formula & symmetry & system & method & result \\
\hline
cubic Sr$_{4}$Ca$_{3}$Pd$_{17}$ & #215 & neutral Pd vacancy defect, Pd-rich & ML-r2SCAN & defect formation energy 0.3 eV \\
rhombohedral Sn$_{4}$Te$_{2}$Se & #166 & - & ML-r2SCAN+D4 & shear modulus 21 GPa \\